Bi2LiNaSe4 in R3m, rhombohedral by ML-r²SCAN => r2SCAN electronic dielectric constant 10.2
cubic NaBr(100)/tetragonal TeO2(101) interface by ML-r²SCAN+rVV10 with HSE06 band edges => valence band offset Ev(NaBr) − Ev(TeO2) 0.50 eV
amorphous As20Se44Te36 by ML-r²SCAN+rVV10 (remark: a learned potential made the glass) => material density 4.97 g cm⁻³
a-C46B40Al14 (ρ = 2.629 g/cm³) by ML-r²SCAN+rVV10 (remark: a learned potential made the glass) => energy of formation from the elements 0.26 eV/atom
AgCu4Ba in Cmmm, orthorhombic by ML-r²SCAN => estimated E_gap 0.00 eV
K2Pa2CuGeSe6 in Cmcm by ML-r²SCAN and r²SCAN+rVV10 => high-frequency relative permittivity 7.66
a-Si0.73Mg0.16Sc0.11O1.276N0.339 by an ML model of a learned potential => mass density ρm 2.67 g cm⁻³
Cs4Fe2Ni2P3O15 in P1 by ML-HSE => estimated E_gap 2.75 eV
amorphous 51.2SiO2-16.5Ta2O5-26.8SrO-5.5Al2O3 (mol%) by an ML model of a learned potential => mass density ρm 4.40 g cm⁻³
Ba0.5Pb0.5HfO3/SrHfO3 on BiInO3(001) by an ML model of a dielectric-dependent hybrid + spin-orbit coupling (remark: this method failed a lab check) => conduction band offset Ec(SrHfO3) − Ec(Ba0.5Pb0.5HfO3) 1.19 eV
TaN(11-20) [P-62m]/pyrochlore La2Zr2O7(110) interface by ML-r²SCAN+rVV10 (remark: this method failed a lab check) => work of separation (WoS) 0.97 J/m^2
Al6WNb (331) in Fm-3m, cubic by ML-r²SCAN => surface energy 1.59 J/m^2
Pd(001)/N-terminated Ta2N(−12−11) by ML-r²SCAN+rVV10 (remark: this method failed a lab check) => interfacial cleavage energy 4.04 J/m^2
SrNaCSNCl2 in P-1, triclinic by ML-r²SCAN => r2SCAN electronic dielectric constant 2.81
amorphous Si46Sr29Sc25 oxynitride with 35% N by ML-HSE (remark: a learned potential made the glass) => estimated gap with tail states 4.00 eV
Ca5As2O2 in P4/mmm, tetragonal by ML-r²SCAN => εs 21.2